Machine-learning estimates, not calculations

* 4H-SiC in P63mc, substitutional In on the C site and Ge at a site normally held by Si on neighbouring sites: surrogate HSE06 binding energy of the pair in charge state -1 -0.1 eV
* diamond cubic Si in Fd-3m, 1NN complex of an extra F atom between lattice sites with a single Cu interstitial: ML-predicted HSE06 equilibrium binding energy at the conduction band's bottom 0.75 eV
* monoclinic Ga2O3, Br in place of one O atom next to F substituting for O: ML-predicted HSE06 charge-conserving binding energy for Br_O(+1) + F_O(+1) → Br_O–F_O(+2) -0.25 eV
* HfO2 in Pca21, interstitial C next to interstitial vanadium (V, which isn't a vacancy): ML-estimated DFT-HSE06 binding energy of the complex (positive if bound) for neutral defects 2.02 eV